A fitted model's guesses for possibly hypothetical materials (not first-principles results)

Se4Zn2GaSi (P4/mmm) / ML-r2SCAN / highest plasma frequency: 4.68 eV
Hf6TiSb2 (P-62m) / ML-r2SCAN / absorption of a small sphere in water (700 to 1350 nm): 3.92 μm²/μm³
CaZn2GaSn (Pm) / ML-r2SCAN / reflectance (633 nm): 57.2 %
Ni2TaSi (Pmn21) / ML-r2SCAN / volume: 12.4 Å³/atom
Ba2Na2Zn8NiPdAu6 (Pmc21) / ML-r2SCAN / cohesive energy with spin-orbit coupling: 2.79 eV/atom
Al0.1875Ga0.8125As0.25P0.75/In0.75Al0.25P heterojunction, (001) orientation, at the in-plane lattice constant of GaAs / ML-HSE06 + spin-orbit coupling / predicted second layer's gap: 2.02 eV
SnGeSe2 (Pm) / ML-r²SCAN + spin-orbit coupling / r2SCAN gap with the coupling: 0.33 eV
CoAs2O6 (P-31m), at 300 K / ML-r²SCAN+U / median lifetime (heat carriers): 11.5 ps